ML-r²SCAN predicts that HfMn on amorphous hafnium oxide, with 4.5 O/nm² at the interface (remark: a learned potential made the glass; this method failed a lab check) has an effective work function of 3.64 eV. ML-r²SCAN gives amorphous Mg57Sr38Si5 oxide (remark: a learned potential made the glass) a formation energy of -2.84 eV/atom. ML-r²SCAN predicts that the (110) surface of ZnTl [Pm-3m] has a work function of 3.94 eV. ML-r²SCAN gives RbMgAs [F-43m] a shear modulus of 20.0 GPa. ML-RPBE predicts that the (11-20) Sc8TiN6 surface [R-3] has an adsorption energy of H by RPBE of -1.03 eV. an ML model of a learned potential predicts that a-Te0.53Ge0.35As0.12 has a density of 5.26 g/cm³. ML-r²SCAN gives MgTl [Pm-3m] a formation energy of -0.06 eV per atom. ML-r²SCAN predicts that Zr3Sb3Cl2O12F [P2/m] has an electron effective mass of 0.61 electron masses.